Properties predicted by machine learning for real and hypothetical materials.

According to ML-r2SCAN, As₂P₃Se₉ [P2₁/c] has an effective hole mass of 2.07 m_e. According to ML-r2SCAN+rVV10, ScAgTe₂ [P-42₁m] has an effective hole mass of 0.35 m_e. According to ML-r2SCAN+rVV10, CsRbVS₃ [C2/m] has an effective hole mass of 7.6 m_e. According to ML-r2SCAN+U, NiMn(SbO4)2 [P21/m] has an effective hole mass of 4.2 m_e. According to ML-r2SCAN, Sr4Po3O9 [P1] has an effective hole mass of 1.29 m_e. According to ML-r2SCAN, FrF [Fm-3m] has an effective hole mass of 2.02 m_e. According to ML-r2SCAN+U, NiPtO₃ [R-3] has an effective hole mass of 3.5 m_e. According to ML-r2SCAN+rVV10, C₁₀H₄O₂S₄ [P-1] has an effective hole mass of 3.7 m_e. At the ML-r2SCAN+U level, LaZnIn₁₁O₁₉ [P6₃mc] shows an effective hole mass of 6.4 m_e. At the ML-r2SCAN level, SrSmAgS3 [Cmcm] shows an effective hole mass of 1.11 m_e. According to ML-r2SCAN, Ca10AlPb8TaSi10O50 [P-1] has an effective hole mass of 6.5 m_e. At the ML-r2SCAN level, InAlCO [P-1] shows an effective hole mass of 1.01 m_e. According to ML-r2SCAN, GeSi3C4 [P213] has an effective hole mass of 0.97 m_e. According to ML-r2SCAN, CaMg2ZnF8 [Cmmm] has an effective hole mass of 6.0 m_e. At the ML-r2SCAN+rVV10, averaged at 300 K level, Si₅Sb₃As₃O₂₅ [R-3] shows a direction-averaged hole mass of 10.1 m_e. At the ML-r2SCAN+rVV10 level, CaMg₈Cd₄Zn₃S₁₆ [I-4m2] shows an effective hole mass of 1.65 m_e. According to ML-r2SCAN, LiYSnF6 [P-31c] has an effective hole mass of 1.24 m_e. At the ML-r2SCAN level, ordered Ga₀.₂Al₀.₈P [P2₁] shows an effective hole mass of 0.68 m_e. At the ML-r2SCAN+U level, Ca₂AlMoO₆ [C2/m] shows an effective hole mass of 6.4 m_e. At the ML-r2SCAN level, Mg₂ZnBeS₄ [I-42m] shows an effective hole mass of 1.19 m_e. According to ML-r2SCAN+rVV10, ZrSe₂I₂ [C2/m] has an effective hole mass of 1.70 m_e. According to ML-r2SCAN+rVV10, Fr2CdRuBr4Cl8 [Cm] has an effective hole mass of 3.6 m_e. According to an ML model of a calculation of effective masses (r2SCAN on HSE06's structure, without spin-orbit coupling), K₂V₄Sn₆C₃O₂₈ [P-1] has a direction-averaged hole mass of 15.3 m_e. At the ML-r2SCAN+rVV10 level, Cs₂Tl₂OCl₂ [P1] shows an effective hole mass of 2.49 m_e.